Rough figures, taken from calculations and perturbed at random.

This section concerns Cl in an interfacial interstitial site of the Ge-on-Si(110) heterostructure (1.59×10¹⁴ atoms/cm²) (remark: another sort of site lies lower), whose partitioning energy (bulk Ge minus bulk Si) in approximate DFT-HSE06 is about -0.1 eV.
In the case of P in place of As at the interface of AlAs on GaAs(001) (1.56×10¹⁴ per cm²), the E(dopant in AlAs) − E(dopant in GaAs) from approximate DFT-HSE06 is about 0.02 eV.
As for interfacial F_i in Si0.5Ge0.5/Si(111) (1.95×10¹⁴ atoms/cm²) (remark: the alloy is an ordered stand-in), the E(impurity in Si0.5Ge0.5) − E(impurity in Si) with approximate DFT-HSE06 comes out at about 0.03 eV.
Note on Sn in place of Al, Ga or In at the interface of In0.5Al0.5As on In0.5Ga0.5As(001) (1.44×10¹⁴ per cm²): E(dopant in In0.5Al0.5As) − E(dopant in In0.5Ga0.5As) with approximate DFT-HSE06 is 0.17 eV.
Entry for H as an interstitial at the interface of Al0.5Ga0.5As on GaAs(001) (1.56×10¹⁴ per cm²): approximate DFT-r2SCAN E(dopant in Al0.5Ga0.5As) − E(dopant in GaAs) = -0.1 eV.
We report the approximate DFT-r2SCAN E(impurity in Si0.75Ge0.25) − E(impurity in Si) for the Si0.75Ge0.25/Si(001) heterostructure with an interfacial Ge or Si atom replaced by C (1.69×10¹⁴ atoms/cm²) (remark: the alloy is an ordered stand-in) as about 0.02 eV.
Method: approximate DFT-r2SCAN; property: E(dopant in In0.5Al0.5As) − E(dopant in InP); structure: Zn substituting for Al or In at the In0.5Al0.5As/InP(001) interface (1.43×10¹⁴ atoms/cm²); value: -0.18 eV.
With approximate DFT-HSE06, the E(dopant in In0.25Ga0.75As) − E(dopant in GaAs) for the In0.25Ga0.75As/GaAs(001) heterojunction with an interfacial S_As defect (1.56×10¹⁴ atoms/cm²) is about -0.20 eV.
The approximate DFT-HSE06 data give the E(impurity in Si0.75Ge0.25) − E(impurity in Si) for the Si0.75Ge0.25/Si(001) heterostructure with an interfacial Ge or Si atom replaced by As (1.69×10¹⁴ atoms/cm²) (remark: the alloy is an ordered stand-in) as 0.05 eV.
The E(dopant in AlN) − E(dopant in GaN) that approximate DFT-r2SCAN assigns to the AlN/GaN(0001) heterojunction with an interfacial Se_N defect (2.85×10¹⁴ atoms/cm²) is about 0.91 eV.
Checked the approximate DFT-HSE06 E(impurity in Si0.5Ge0.5) − E(impurity in Si) for interfacial Cl_i in Si0.5Ge0.5/Si(001) (1.69×10¹⁴ atoms/cm²) (remark: the alloy is an ordered stand-in) and got -0.2 eV.
In this work, the partitioning energy (bulk Ge minus bulk Si) for the Ge/Si(111) heterojunction with Pb on an interfacial Ge or Si site (1.95×10¹⁴ atoms/cm²) at the approximate DFT-HSE06 level is about 0.17 eV.
With exchange and correlation described by approximate DFT-r2SCAN, the E(dopant in AlAs) − E(dopant in GaAs) for the AlAs/GaAs(001) heterojunction with an interfacial Sb_As defect (1.56×10¹⁴ atoms/cm²) is about 0.2 eV.
Note that the approximate DFT-r2SCAN E(impurity in Si0.5Ge0.5) − E(impurity in Si) for the Si0.5Ge0.5/Si(111) heterostructure with an interfacial Ge or Si atom replaced by Mg (1.95×10¹⁴ atoms/cm²) (remark: the alloy is an ordered stand-in) is -0.56 eV.
What does approximate DFT-HSE06 give for the partitioning energy (bulk Ge minus bulk Si) of F in an interfacial interstitial site of the Ge-on-Si(111) heterostructure (1.95×10¹⁴ atoms/cm²) (remark: another sort of site lies lower)? 0.2 eV.
The energy of transfer from bulk Si0.75Ge0.25 to bulk silicon for interstitial F at the Si/Si0.75Ge0.25(001) interface (1.66×10¹⁴ atoms/cm²) (remark: the alloy is an ordered stand-in), according to approximate DFT-r2SCAN, is about 0.0 eV.
The approximate DFT-r2SCAN functional places the E(impurity in Si0.5Ge0.5) − E(impurity in Si) for interfacial O_i in Si0.5Ge0.5/Si(110) (1.19×10¹⁴ atoms/cm²) (remark: the alloy is an ordered stand-in) at -0.3 eV.
Method: approximate DFT-r2SCAN; property: E(dopant in Al0.25Ga0.75As) − E(dopant in GaAs); structure: interstitial H at the Al0.25Ga0.75As/GaAs(001) interface (1.56×10¹⁴ atoms/cm²); value: 0.03 eV.
